Estimated by a model fitted to DFT

Within surrogate r2SCAN+rVV10, cubic HfIr<sub>3</sub> (100) on top of cubic PmPo (100) is found to have an interface separation energy of 3.2 J/m2.
Within surrogate r2SCAN+rVV10, cubic Nb<sub>3</sub>Pt (110) on top of cubic lithium selenide (110) (remark: this method failed a lab check: work of separation) is found to have an interface separation energy of 1.5 J/m2.
Within surrogate r2SCAN+rVV10, P4/nmm BiOCl(001) on P63/mmc WS2(0001) is found to have an interface separation energy of 0.3 J/m2.
Within surrogate r2SCAN+rVV10, CuZn(110) on YPO4(100) (zircon structure) (remark: this method failed a lab check: a work of adhesion's change between two substrates) is found to have a work of interfacial separation per unit area of 0.6 J/m2.
cubic V<sub>3</sub>Sb (110) on top of hexagonal LiPd (10-10) was studied in surrogate r2SCAN+rVV10, where its interface separation energy equals 4.1 J/m2.
Within surrogate r2SCAN+rVV10, orthorhombic CaTi<sub>2</sub>O<sub>4</sub> (010) on top of orthorhombic vanadium monoboride (010) is found to have an interface separation energy of 3.3 J/m2.
Fm-3m ZrB12(110) on F-43m CdS(110) was studied in surrogate r2SCAN+rVV10 (remark: this method failed a lab check: work of separation), where its interface separation energy equals 1.6 J/m2.
tetragonal tin dioxide (100) on top of orthorhombic CaPtO<sub>3</sub> (010) was studied in surrogate r2SCAN+rVV10, where its interface separation energy equals 1.6 J/m2.
tetragonal titanium aluminide (101) on top of cubic potassium hexafluorosilicate (111) was studied in surrogate r2SCAN+rVV10 (remark: this method failed a lab check: work of separation), where its interface separation energy equals 0.3 J/m2.
Within surrogate r2SCAN+rVV10, orthorhombic SrSn (010) on top of tetragonal indium (001) is found to have an interface separation energy of 0.9 J/m2.
Within surrogate r2SCAN+rVV10, hexagonal magnesium diboride (10-10) on top of orthorhombic silver metasilicate (001) (remark: this method failed a lab check: work of separation) is found to have an interface separation energy of 2.6 J/m2.
the rock salt-type vanadium carbide (110)–platinum (001) interface was studied in surrogate r2SCAN+rVV10 (remark: this method has passed no lab check, and failed one on pairs that react), where its work of interfacial separation per unit area equals 4.7 J/m2.
cubic ErMg (100) on top of rhombohedral PtTe (0001) was studied in surrogate r2SCAN+rVV10, where its interface separation energy equals 2.7 J/m2.
Within surrogate r2SCAN+rVV10, monoclinic bismuth diselenide (100) on top of cubic barium stannate (100) is found to have an interface separation energy of 1.1 J/m2.
P-3m1 SrMg2As2(0001) on P21/m HfSe3(001) was studied in surrogate r2SCAN+rVV10, where its interface separation energy equals 0.6 J/m2.
rhombohedral barium hexafluoronickelate(IV) (11-20) on top of orthorhombic lanthanum lutetium oxide (100) was studied in surrogate r2SCAN+rVV10, where its interface separation energy equals 1.2 J/m2.
Within surrogate r2SCAN+rVV10, Cmcm Sr3Sn2O7(100) on Fm-3m MgS(100) is found to have an interface separation energy of 0.6 J/m2.
Within surrogate r2SCAN+rVV10, hexagonal Pt<sub>2</sub>Ge (10-11) on top of orthorhombic Ba<sub>2</sub>ZnAs<sub>2</sub> (010) (remark: this method failed a lab check: work of separation) is found to have an interface separation energy of 1.7 J/m2.
tetragonal NbGa<sub>3</sub> (101) on top of hexagonal titanium (0001) was studied in surrogate r2SCAN+rVV10, where its interface separation energy equals 4 J/m2.
Within surrogate r2SCAN+rVV10, orthorhombic neodymium gallate (100) on top of hexagonal gallium nitride (11-20) is found to have an interface separation energy of 2 J/m2.
the calcite-type calcium carbonate (10−14)–chromium (110) interface was studied in surrogate r2SCAN+rVV10 (remark: this method failed a lab check: a work of adhesion's change between two substrates), where its work of interfacial separation per unit area equals 1.1 J/m2.
Within surrogate r2SCAN+rVV10, hexagonal technetium (0001) on top of tetragonal silver gallium telluride (103) (remark: this method failed a lab check: work of separation) is found to have an interface separation energy of 2.2 J/m2.
Within surrogate r2SCAN+rVV10, Fm-3m ThSe(100) on Im-3m Ir3Ge7(110) is found to have an interface separation energy of 2.1 J/m2.
hexagonal gallium nitride (10-10) on top of trigonal beryllium fluoride (10-11) was studied in surrogate r2SCAN+rVV10, where its interface separation energy equals 1.1 J/m2.
Within surrogate r2SCAN+rVV10, orthorhombic BaCu<sub>2</sub>S<sub>2</sub> (100) on top of monoclinic arsenic telluride (100) is found to have an interface separation energy of 0.9 J/m2.
Within surrogate r2SCAN+rVV10, C2/c Cu6Sn5(110) on Pm-3m TmAu(111) is found to have an interface separation energy of 2.5 J/m2.
AgMg(110) on PdSi(111) (MnP structure) was studied in surrogate r2SCAN+rVV10 (remark: this method has passed no lab check, and failed one on pairs that react), where its work of interfacial separation per unit area equals 2.2 J/m2.
Within surrogate r2SCAN+rVV10, cubic lanthanum (111) on top of cubic HfRu (100) is found to have an interface separation energy of 4.4 J/m2.
orthorhombic Pd<sub>3</sub>S (110) on top of cubic cadmium fluoride (110) was studied in surrogate r2SCAN+rVV10 (remark: this method failed a lab check: work of separation), where its interface separation energy equals 0.9 J/m2.
the Hf-terminated orthorhombic perovskite-type strontium hafnate (010)–CuZn (110) interface was studied in surrogate r2SCAN+rVV10 (remark: this method failed a lab check: a work of adhesion's change between two substrates), where its work of interfacial separation per unit area equals 1.1 J/m2.
Within surrogate r2SCAN+rVV10, Pm-3m CuAu3(100) on Pnma Ir2Si(100) is found to have an interface separation energy of 3.6 J/m2.
Within surrogate r2SCAN+rVV10, the silica (001) (α-cristobalite type)–hafnium (0001) interface (remark: this method failed a lab check: a work of adhesion's change between two substrates) is found to have a work of interfacial separation per unit area of 3.1 J/m2.